ML-r²SCAN+rVV10 predicts that rhombohedral GeSb₂Te₄(0001) grown on tetragonal Bi₂O₂Se(101) has a shortest interfacial contact distance of 3.4 Å.
ML-r2SCAN predicts that YPtIr2Ge (I4mm) has a tensile modulus of 167 GPa.
ML-r²SCAN with spin–orbit coupling predicts that K₂PaTlCdHg₄S₉ (C2) has a conduction band spin splitting parameter α_c of 0.222 eV Å.
ML-r2SCAN gives LaNbGa (P4/nmm) an ε_2 at 5 eV excluding the intraband (Drude) term of 7.1.